Rough figures, taken from calculations and perturbed at random

Crystal, Symmetry, System, Theory, Remark, Result
α-Al2O3, -, complex of substitutional Ti on the Al site and C on the O sublattice at nearest-neighbour separation, approximate HSE06, C_O–Ti_Al(+4) may not be converged, ε(+4/+3) − E_V 1.49 eV
wurtzite AlN, P63mc, Ca_Al substitution next to a vacancy on the nitrogen site, approximate HSE06, -, binding energy associated with Ca_Al(-1) + v_N(+1) → Ca_Al–v_N(0) 1.32 eV
monoclinic ZrO2, -, one Nb atom in place of a host Zr atom immediately neighbouring the O interstitial, approximate HSE06, -, binding energy of the complex formed via Nb_Zr(+1) + O_i(+1) → Nb_Zr–O_i(+2) 0.18 eV
HfO2, Pca21, vacancy left by a missing O atom immediately neighbouring the Si_Hf substitutional defect, approximate HSE06, -, reaction energy gain for Si_Hf(0) + v_O(+1) → Si_Hf–v_O(+1) 1.37 eV